| Compound | Space group | Method | Minimum reflectance of the dip [%] |
|---|---|---|---|
| La2PtNi3 | Pmm2 | ML-r2SCAN | 52.9 |
| RhAgBi2 | P-3m1 | ML-r2SCAN | 53.4 |
| Sc4Ge3 | I-43d | ML-r2SCAN | 41.5 |
| half-Heusler ZrNiSb | - | ML-r2SCAN | 31.9 |
| Y2ScZnO | P4/mmm | ML-r2SCAN | 50.6 |
| CaZn3Sn2 | P6/mmm | ML-r2SCAN | 61.5 |
| PuRhGa | P-62m | ML-r2SCAN | 46.6 |
| ZrBi2Se | P4mm | ML-r2SCAN+rVV10 | 47.0 |
| SrY4Al5 | P4/mmm | ML-r2SCAN | 55.9 |
| BaRuAl4 | Pmma | ML-r2SCAN | 40.9 |
| Sc2Zn2Ga | P4/mbm | ML-r2SCAN | 47.6 |
| ordered Ba0.5Ca0.5CuP | P-3m1 | ML-r2SCAN | 34.3 |
| Zr2Mn12P7 | P-6 | ML-r2SCAN+rVV10 | 44.9 |
| Fe4RhZn2In | R-3m | ML-r2SCAN | 45.9 |
| SrPdAgAu | R3m | ML-r2SCAN | 39.5 |
| MgHfZr2As | P4/mmm | ML-r2SCAN | 46.5 |
| CaY2La3N6 | C2/m | ML-r2SCAN | 17.4 |
| Te2Ni2Cu2InAs | P-4m2 | ML-r2SCAN | 38.0 |
| Sr7LaCu16Sn16 | I4/mmm | ML-r2SCAN | 43.5 |
| Hg3Bi4Sb2 | P4/mmm | ML-r2SCAN | 72.3 |
| La32Y8In35Pd5 | I-43m | ML-r2SCAN | 53.0 |
| SrInAuGa2 | Imm2 | ML-r2SCAN | 52.6 |
| Y6PdSe2 | P-62m | ML-r2SCAN | 34.4 |
| La3Ni2As3 | Cmcm | ML-r2SCAN | 36.0 |